All results below come from a machine-learned surrogate that estimates what the named method would give; none is a calculation or measurement. Some random noise has been added.

The ML-estimated r2SCAN value of the segregation energy (best interface site versus semiconductor bulk, negative values favour pile-up) for Sb on the Si sublattice at the junction of Be5Au and Si(110) (remark: an idealized interface) is -0.79 eV.
ML-estimated HSE06 defect-pair binding energy for Pt substituting for Si directly beside Ca occupying one Si site in SiGe (remark: all defects neutral): about 0.7 eV.
Our ML-estimated r2SCAN estimate of the dopant segregation energy (positive if the dopant prefers the semiconductor interior to every interface site) for the C49-TiSi2/SiGe(110) heterointerface hosting the Al-on-Si substitution (remark: an idealized interface) is -0.55 eV.
Evaluating the relaxed separation work (lower of the values for leaving the impurity on the film or on the substrate) for the Ag(111)/TiO2(110) (rutile structure) interface after the addition of 2.6e14 atoms/cm² of H (remark: not checked against measurements) with ML-estimated r2SCAN gives 0.8 J/m².
Next is an interface holding B at a coverage of 0.55 ML between TiN(001) and Nb2O5(111) (B-type pentoxide structure) (remark: this method failed a lab check: a work of adhesion's change between two substrates), where ML-estimated r2SCAN+rVV10 puts the work of separation (relaxed separated slabs minus the joined interface, per unit area, with the impurity on its preferred side) at 1.3 J/m².
The short answer is that the ML-estimated HSE06 incremental interstitial binding energy for an interstitial F atom held at the In2V cluster in Si (Fd-3m) (remark: all defects neutral) is 2.5 eV.
